Estimates, from a fitted model

Columns: ML-estimated lattice constant a [Å]; ML-estimated compression modulus [GPa]; ML-estimated volume per atom [Å³]; ML-estimated total thermal conductivity [W/m·K]
SmSi2Os2 [I4/mmm, No. 139]: 4.14 163 16.83 24
Sc0.15Lu0.85Fe6Sn6 [P6/mmm]: 5.62 113 16.93 7.1
NbSe1.6Te0.4 [R3m]: 3.44 48.3 22.7 3.1
GaH4C2 [I4/mcm, No. 140]: 10.0 11.2 10.83 2.7
PrYTa2O8 [I41/amd]: 5.82 161 13.10 2.6
CeH3CTeO7 [P43]: 7.3 49.0 11.69 1.4
LaAgSeS [P4/nmm, No. 129]: 4.57 58 24.2 1.0
Ce2NiGe2N4 [I4/mmm]: 4.40 139 13.78 4.7
Co2NbC0.1Ga0.9 [Fm-3m, No. 225]: 6.10 201 12.94 15
LuCsSb2 [P4/nmm, No. 129]: 5.09 25.9 36.7 5.4
CdAsOF [P4/nmm]: 4.99 52 16.58 3.7
GdCu10Ru2 [P4_2/nnm, No. 134]: 7.2 142 13.46 20
Gd4FeZn [F-43m]: 11.0 52 26.0 1.4
YSmAs2S8 [I41/amd]: 8.8 47.0 23.7 2.0
Al0.9Ga0.1F1.9 [Fm-3m, No. 225]: 9.1 32.9 13.73 2.3
Zn10Si8SbRh18 [P4/mbm]: 6.9 194 13.44 34
Ta2Ni4O9 [P-3c1]: 5.04 187 10.49 4.9
PrNaS2 [Fm-3m, No. 225]: 4.32 44.4 24.4 2.6
Ta9Fe2Se6 [P-62m, No. 189]: 7.8 117 18.46 2.5
Mg2RuO4 [Fd-3m]: 8.7 152 10.69 6.2
Na3TmSi2O7 [P6_3/m, No. 176]: 9.2 79 13.23 2.1
Cu8.06Pd1.7761O0.0179Sn3.146 [P6_3/m, No. 176]: 7.5 121 14.39 49
BaSnPd [P2_13, No. 198]: 7.6 56 28.9 4.0
NaRhSSe [R-3m, No. 166]: 3.70 65 19.00 2.9
Rh4Ni [I4/m, No. 87]: 4.64 247 13.33 73
NaPPtS4 [I4/mcm]: 8.0 20.1 23.2 1.7
VC0.91N0.09 [Fm-3m, No. 225]: 5.01 271 9.35 25
MgCo2O3 [P6_3mc, No. 186]: 3.71 154 9.99 6.7
Rb2AgAuCl6 [I4/mmm]: 7.4 19.0 28.6 0.71
Cs4.2K1.8SeBr4 [P4/mnc, No. 128]: 9.7 14.1 41.9 0.55
Mo0.88Hf0.12 [Im-3m, No. 229]: 5.64 236 16.04 90
IrAs [P63/mmc]: 3.89 200 15.69 14